Properties predicted by machine learning for materials that may not exist (not first-principles results):

| Crystal | Space group | Theory | Cohesive energy (E_coh) [eV per atom] |
|---|---|---|---|
| Sr3YZn12 | P4/mmm | ML-DFT (r2SCAN) | 1.9 |
| CuSb5Se8 | C2 | ML-r²SCAN+rVV10 | 3.1 |
| Mg16Ta7VN24 | Pm | ML-DFT (r2SCAN) | 5.4 |
| TiOS | P3m1 | ML-r²SCAN+rVV10 | 5.9 |
| Sc2Ti17 | Cm | ML-DFT (r2SCAN) | 4.6 |
| W2Hf3Ti2N8 | P63/mmc | ML-DFT (r2SCAN) | 7.0 |
| IrO | Fm-3m | ML-r²SCAN+rVV10 | 5.3 |
| Sn4NiPd7Fe4 | P-43m | ML-DFT (r2SCAN) | 4.3 |
| Ga5B6 | Cmmm | ML-DFT (r2SCAN) | 4.5 |
| Ni5LiSe8 | Immm | ML-DFT (r2SCAN) | 3.6 |
| ScHo7Si6O24 | R3 | ML-DFT (r2SCAN) | 7.0 |
| Bi2AlTa3 | P4/mmm | ML-DFT (r2SCAN) | 5.3 |
| C10H13F3N4Ni | Cc | ML-r²SCAN+rVV10 | 4.7 |
| CdLiN | F-43m | ML-DFT (r2SCAN) | 2.6 |
| Sr3Co2Sn7 | P-1 | ML-DFT (r2SCAN) | 3.5 |
| Sn2CuPdLa2 | P3m1 | ML-DFT (r2SCAN) | 4.5 |